Estimates, from a fitted model

Columns: ML-estimated band gap [eV]; ML-estimated formation enthalpy [eV/atom]; ML-estimated melting point [K]; ML-estimated bulk modulus [GPa]; ML-estimated thermal conductivity [W/(m K)]
AlAsSe4, 1.82, -0.46, 874, 19.0, 1.7
Sr2Y6Se11, 2.17, -2.19, 1796, 59, 1.6
GeTe0.3Se0.7, 0.70, -0.26, 854, 37.4, 0.9
Zn0.96In0.04S, 3.51, -1.03, 1794, 75, 10
FeHgGeS4, 1.71, -0.46, 1105, 47.1, 1.1
CuBr3, 1.26, -0.39, 416, 11.6, 1.2
Li0.4Na1.6MgC2O6, 6.15, -2.13, 1029, 66, 2.7
CuTi0.8Sn1.2S4, 0.59, -0.82, 1096, 59, 0.9